Ca8As5I (space group I-4) was studied in ML-hybrid DFT (HSE06), where its optical dielectric constant equals 7.50.

Na₂CaPuSe₄ (space group P2/m) was studied in ML-HSE06, on the structure from r2SCAN+rVV10, where its HSE06 electronic dielectric constant equals 5.77.

ZnInAlSnN4 (space group P21) was studied in ML-DFT (r2SCAN), where its r2SCAN-calculated ε_inf equals 6.19.

Within ML-hybrid DFT (HSE06), CaSr₂Si₃O₉ (space group P-1) is found to have an optical dielectric constant of 2.66.

GdNi₂O₄ (space group C2/c) was studied in ML-hybrid DFT (HSE06), where its optical dielectric constant equals 5.50.

Within ML-hybrid DFT (HSE06), ZnSiP₂ (zinc silicon diphosphide) (space group I-42d) is found to have an optical dielectric constant of 8.9.

BaSrSiO₄ (space group C222₁) was studied in ML-DFT (r2SCAN), where its optical dielectric constant equals 3.20.

Rb₂W₂O₃(O₂)₄·3H₂O (space group P-1) was studied in ML-DFT (r2SCAN), where its r2SCAN-calculated ε_inf equals 2.60.

Rb₆PS₅I (space group Cc) was studied in ML-DFT (r2SCAN), where its optical dielectric constant equals 3.04.

MgZrSnO4 (space group I4/mmm) was studied in ML-DFT (r2SCAN), where its optical dielectric constant equals 5.14.

Ac₂NBr₃ (space group Pbcn) was studied in ML-DFT (r2SCAN), where its r2SCAN-calculated ε_inf equals 4.35.

Within ML-hybrid DFT (HSE06), ZnCoTi(AsO₄)₃ (space group R3c) is found to have an optical dielectric constant of 3.80.